Surrogate-model predictions

ML-predicted DFT (r2SCAN) gives N diffusing interstitially in AlAs (q=+1) a migration barrier of 1.47 eV.
ML-hybrid DFT (HSE06) gives a B dopant on a Hf site next to a Be dopant on a Hf site in HfO2 (Pca2_1, no. 29) (remark: shallow levels aren't counted) a transition level (-5/-4) above Ev of 5.71 eV.
surrogate hybrid DFT (HSE06) gives Fe diffusing interstitially in rutile TiO2 (P4_2/mnm, no. 136) (q=+1) a migration barrier of 0.57 eV.
ML-estimated hybrid DFT (HSE06) gives interstitial C next to interstitial H in tetragonal SrTiO3 (I4/mcm) a pairing energy (C_{i} (q = +1) + H_{i} (q = +1) -> (C_{i}–H_{i}) (q = +2), positive if bound) of 0.17 eV.
ML-estimated DFT (r2SCAN) gives Ta diffusing interstitially in tetragonal ZrO2 (P4_2/nmc, no. 137) (q=+2) a migration barrier of 1.89 eV.
ML-DFT (r2SCAN) gives diffusion of the Re_{Ge}-V_{Ge} complex in Ge (q=-2) a migration barrier of 1.34 eV.
ML-predicted DFT (r2SCAN) predicts that Co diffusing interstitially in fluorite-type CaF2 (Fm-3m, no. 225) (q=0) has a migration barrier of 1.16 eV.
ML-hybrid DFT (HSE06) gives N on O's site next to Zr on Sn's site in rutile SnO2 (P42/mnm) (remark: shallow levels aren't counted) an acceptor level (-1/0) below Ec of 0.44 eV.
ML-predicted hybrid DFT (HSE06) predicts that a Mg dopant on a La site next to a Cu interstitial in hexagonal La2O3 (P-3m1, no. 164) (remark: shallow levels aren't counted) has a double donor level (+1/+2) above Ev of 0.76 eV.
estimated hybrid DFT (HSE06) gives a S dopant on an O site next to a Ti dopant on an Al site in θ-Al2O3 (C2/m, no. 12) a pairing energy (neutral defects, positive if bound) of 0.23 eV.
ML-predicted DFT (r2SCAN) predicts that diffusion of the Ge_{Zn}-V_{Zn} complex in ZnO (q=0) has a migration barrier of 1.65 eV.
surrogate hybrid DFT (HSE06) predicts that Al on Ge's site next to As on Si's site in zinc-blende SiGe (F-43m) (an ordered alloy) has a pairing energy (Al_{Ge} (q = -1) + As_{Si} (q = +1) -> (Al_{Ge}–As_{Si}) (q = 0), positive if bound) of 0.68 eV.
estimated hybrid DFT (HSE06) predicts that Cd on In's site next to Ge on In's site in bixbyite In2O3 (Ia-3) has a pairing energy (Cd_{In} (q = 0) + Ge_{In} (q = +1) -> (Cd_{In}–Ge_{In}) (q = +1), positive if bound) of 0.29 eV.
estimated hybrid DFT (HSE06) gives a Ca dopant on a Mo site next to a W dopant on a Mo site in 2H-MoS2 a pairing energy (Ca_{Mo} (q = -2) + W_{Mo} (q = 0) -> (Ca_{Mo}–W_{Mo}) (q = -2), positive if bound) of -0.04 eV.
estimated hybrid DFT (HSE06) predicts that a Na dopant on a Si site next to a Zn dopant on a Hf site in hafnon (HfSiO4) has a pairing energy (Na_{Si} (q = 0) + Zn_{Hf} (q = -2) -> (Na_{Si}–Zn_{Hf}) (q = -2), positive if bound) of 1.36 eV.
ML-hybrid DFT (HSE06) predicts that Ru diffusing interstitially in ZnTe (q=+4) has a migration barrier of 1.56 eV.
ML-hybrid DFT (HSE06) gives substitutional Sn next to a Cr interstitial in diamond (C) (remark: shallow levels aren't counted) an acceptor level (-1/0) above Ev of 4.54 eV.
ML-hybrid DFT (HSE06) predicts that a vacancy on the Hf sublattice next to a Li interstitial in ordered Hf0.5Zr0.5O2 (Pc, no. 7) (atomically ordered alloy) has a pairing energy (V_{Hf} (q = -1) + Li_{i} (q = +1) -> (V_{Hf}–Li_{i}) (q = 0), positive if bound) of 1.94 eV.
ML-predicted DFT (r2SCAN) gives diffusion of the F_{Ni}-V_{Ni} complex in fluorite-type NiSi2 (Fm-3m, no. 225) a migration barrier of 2.77 eV.
estimated hybrid DFT (HSE06) predicts that P on N's site next to interstitial Cl in wurtzite GaN (P63mc) has a pairing energy (P_{N} (q = 0) + Cl_{i} (q = +1) -> (P_{N}–Cl_{i}) (q = +1), positive if bound) of 0.35 eV.
ML-hybrid DFT (HSE06) predicts that a Cl interstitial next to a F interstitial in Si has a pairing energy (neutral defects, positive if bound) of 1.94 eV.
ML-hybrid DFT (HSE06) predicts that Sc on Ga's site next to a vacancy of O in β-Ga2O3 (C2/m) has a pairing energy (Sc_{Ga} (q = 0) + V_{O} (q = +2) -> (Sc_{Ga}–V_{O}) (q = +2), positive if bound) of -0.09 eV.
surrogate hybrid DFT (HSE06) predicts that a Co dopant on a C site next to antisite Si on the C sublattice in 4H-SiC has a pairing energy (Co_{C} (q = +3) + Si_{C} (q = 0) -> (Co_{C}–Si_{C}) (q = +3), positive if bound) of 0.63 eV.
ML-estimated hybrid DFT (HSE06) predicts that diffusion of the C_{Ga}-V_{Ga} complex in GaSb (q=0) has a migration barrier of 2.26 eV.